Estimates, from a fitted model

Each compound, then its ML-estimated elastic constant C13 [GPa]
Re0.04Te0.96O2 is 24.3
YCo2B2C is 130
ZnBrF is 19.2
Zn2Ni2GeAs4O12 is 57
SiGe2Rh5 is 178
GaAsS4 is 22.3
Cs0.97K0.03O1.87 is 5.6
Sr0.92Ni0.08BrF is 30.1
V0.2Ag0.8Se2 is 24.7
GeO is 10.7
CeAu2Sn2 is 71
MgBrF is 18.2
Mn5Ga3 is 46.1
Mg2F (space group P63/mmc, hexagonal) is 34.6
AgAlBaF6 is 42.7
Er0.99Tm0.01VO4 is 83
KGaS2 is 23.0
TeO is 21.1
Ni0.7Fe0.3Cl2 is 10.3